Machine-learning estimates, not calculations

estimated HSE06 predicts that a Mg dopant on a C site complexed with a F interstitial defect in zinc-blende SiC has a pairing energy (Mg_C^{•} + F_i′ -> (Mg_C-F_i)^{×}, energy released on pairing) of 2.1 eV.